Surrogate-model predictions

crystal & theory & remark & interface separation energy [J/m2] \\
\hline
tetragonal PdHg(101)/hexagonal TaSi$_{2}$(10$\bar{1}$1) & ML-r²SCAN+rVV10 & - & 2.5 \\
Pmn21 WTe2(001) on P6/mmm MgB2(10-10) & ML-r²SCAN+rVV10 & - & 1.2 \\
cubic DyH$_{2}$(110)/trigonal MgI$_{2}$(0001) & ML-r²SCAN+rVV10 & this method failed a lab check: work of separation & 0.2 \\
rhombohedral Bi$_{2}$GeTe$_{4}$(0001)/tetragonal AgAlTe$_{2}$(110) & ML-r²SCAN+rVV10 & - & 0.2 \\
orthorhombic RuP$_{2}$(010)/rhombohedral TeO$_{3}$(01$\bar{1}$2) & ML-r²SCAN+rVV10 & - & 3.1 \\
rhombohedral RbSmSe$_{2}$(10$\bar{1}$1)/tetragonal BaTe$_{2}$(112) & ML-r²SCAN+rVV10 & - & 0.5 \\
cubic YH$_{2}$(111)/TiO$_{2}$(101) [I4$_{1}$/amd] & ML-r²SCAN+rVV10 & this method failed a lab check: work of separation & 1.6 \\
P63/mmc Ti2AlN(10-10) on Fm-3m LaMg3(110) & ML-r²SCAN+rVV10 & - & 1.7 \\